Estimates for ideal, clean interfaces

| compound | method | remark | work of separation W_sep [J m-2] |
|---|---|---|---|
| anti-ThCr2Si2-type Gd2BiO2(101) on top of monoclinic Ga4GeO8(001) | surrogate r2SCAN+rVV10 | this method failed a lab check: work of separation | 1.56 |
| rhombohedral LaAlO3(0001) on top of tetragonal MgF2(101) | surrogate r2SCAN+rVV10 | - | 1.28 |
| Chevrel-phase Mo3Te4(10-11) on top of PbFCl-type BaHCl(001) | surrogate r2SCAN+rVV10 | this method failed a lab check: work of separation | 0.29 |
| hexagonal PtSn(10-10) on top of MoSi2-type TaNi2(001) | surrogate r2SCAN+rVV10 | - | 2.95 |
| Pnma ZrPtGe(100) on R-3c LaCuO3(01-12) | surrogate r2SCAN+rVV10 | - | 7.79 |
| Hf(0001) bonded to MnP-type PtSi(111) | surrogate r2SCAN+rVV10 | this method has passed no lab check, and failed one on pairs that react | 4.09 |
| hexagonal Ta4AlC3(0001) on top of tetragonal Ni2B(110) | surrogate r2SCAN+rVV10 | - | 5.03 |
| TiSi2(021) (Cmcm) on top of PuBr3-type DyCl3(010) | surrogate r2SCAN+rVV10 | this method failed a lab check: work of separation | 0.25 |